At the ML-r²SCAN level, CaBiCuO<sub>6</sub> in P312, trigonal shows a Curie–Weiss θ of -52 K. According to ML-r²SCAN+rVV10 with HSE06 band edges, Ce vacancy in Cs2CeGdS4 in P-3m1 (remark: further charges may be stable) has a (0/−) charge transition level below the CBM of 1.5 eV.